Machine-learning estimates, not calculations

iron(110) with a hexagonal cobalt(0001) overlayer by estimated r2SCAN+rVV10 -> interface separation energy 5.33 J m⁻²
copper tungsten sulfide (001) with a gadolinium tantalate (001) overlayer by estimated r2SCAN+rVV10 -> interface separation energy 0.62 J m⁻²
barium sulfide (100) with a Ti3InN(100) overlayer by estimated r2SCAN+rVV10 (remark: this method failed a lab check: work of separation) -> interface separation energy 0.87 J m⁻²
lanthanum indate (010) (orthorhombic perovskite structure) covered by CuZn(110) by estimated r2SCAN+rVV10 (remark: this method failed a lab check: a work of adhesion's change between two substrates) -> work of interfacial separation per unit area 2 J m⁻²